Surrogate-model predictions

Formula, Space group, Case, Functional, Remark, Result
monoclinic HfO2, P21/c, interstitial F atom with the Cr_i defect as its nearest neighbour, ML-estimated HSE06, -, binding energy of the +1 complex 0.86 eV
4H-SiC, P63mc, "substitutional carbon on the silicon sublattice next to an extra, interstitial manganese atom", surrogate HSE06, shallow levels aren't counted, E(+2/+1) − E_VBM 1.15 eV
θ-Al2O3, C2/m, complex of the Cl interstitial and Mg at a site normally held by Al at nearest-neighbour separation, surrogate HSE06, shallow levels aren't counted, depth of the +2/+1 level below the CBM 6.42 eV
monoclinic ZrO2, -, nearest-neighbour pair of a single Mg atom replacing Zr and substitutional As on the Zr site, surrogate HSE06, shallow levels aren't counted, transition level below conduction band (-3/-5) 0.25 eV